ML-r²SCAN gives Pt5Au2Fe (I4/mmm) a bulk modulus K of 221 GPa.

ML-r²SCAN predicts that a-Nb₅₃Ni₂₇P₂₀ (remark: a learned potential made the glass; the modulus is about 15% above a fully relaxed glass's) has a Young's modulus E of 161 GPa.

ML-r²SCAN predicts that LaTi6Bi6 (P6/mmm) has a plasma frequency ωp of 2.14 eV.

ML-r2SCAN+rVV10 gives glassy Na₀.₈₈Pb₀.₁₂O₀.₅₆ (remark: a learned potential made the glass) a formation energy per atom of -1.59 eV per atom.

an ML model of the study of adsorption in HSE06 (starting from r2SCAN's structures) gives the (010) facet of Ta₂Co (Pnma, orthorhombic) a SH adsorption energy (HSE06) of -2.31 eV.

ML-r2SCAN+rVV10 gives Zn₂GeS₄ (I-4, tetragonal) (temperature: 300) a mean κ_lat at 300 K with no phonon–isotope scattering (r2SCAN phonon BTE) of 12.4 W m⁻¹ K⁻¹.

ML-HSE predicts that Br on Se's site in Ba5Se4S (Immm) (remark: further charges may be stable) has a donor level (+/0) above Ev of 2.83 eV.

ML-r²SCAN gives the (31-1) facet of La₄N₃ (C2/m, monoclinic) a vacuum work function of 2.28 eV.

ML-DD-RSH-CAM gives N on Si's site in Ru2Si3 (Pbcn) (remark: further charges may be stable) an acceptor level (0/−) above Ev of 0.59 eV.

ML-r2SCAN with HSE06's shift predicts that glassy Nb₀.₅₁La₀.₄₉O₂.₀₁ (remark: a learned potential made the glass; this method failed a lab check) has a predicted Tauc gap of 4.61 eV.

ML-r2SCAN+rVV10 with HSE06 band edges predicts that Sc₃InN(110)/PbF₂(111) (remark: this method failed a lab check) has an n-type SBH of 1.31 eV.

ML-HSE predicts that Sr₃Ag₂Ge₆ (P-62m, hexagonal) has a predicted energy gap of 0.00 eV.

ML-r2SCAN with HSE06 band edges gives a MoNi₃/diamond(111) stack (remark: this method failed a lab check) an n-type SBH of 4.31 eV.

ML-r2SCAN+rVV10 gives the (11-20) facet of Co₂NiAl₃ (R-3m, rhombohedral) a surface energy of 2.37 J/m2.

ML-r²SCAN gives AlLa on amorphous Al2O3 (remark: a learned potential made the glass) a rigid work of separation of 2.35 J/m2.

ML-HSE06 + SOC gives In₀.₁₈₇₅Al₀.₈₁₂₅As₀.₃₇₅Sb₀.₆₂₅/AlSb₀.₆₈₇₅As₀.₃₁₂₅, (001) orientation, at the in-plane lattice constant of AlP₀.₁₈₇₅Sb₀.₈₁₂₅ (remark: this method failed a lab check) an electron barrier from In₀.₁₈₇₅Al₀.₈₁₂₅As₀.₃₇₅Sb₀.₆₂₅ into AlAs₀.₃₁₂₅Sb₀.₆₈₇₅ of -0.08 eV.